LiBiSe2 (Ibam) / ML-r2SCAN+rVV10 shifted to the HSE06 gap / direct absorption onset at α = 10 μm⁻¹ 1.92 eV
C18H8F2Pt2 (P2_1/c) / ML-r2SCAN+rVV10 shifted to the HSE06 gap / direct absorption onset at α = 10 μm⁻¹ 2.63 eV
BiZn(OH)Te2·3H2O (Cm) / ML-r2SCAN shifted to the HSE06 gap / direct absorption onset at α = 10 μm⁻¹ 3.06 eV
K2CeScS4 (P2/m) / ML-r2SCAN+rVV10 shifted to the HSE06 gap / direct absorption onset at α = 10 μm⁻¹ 4.86 eV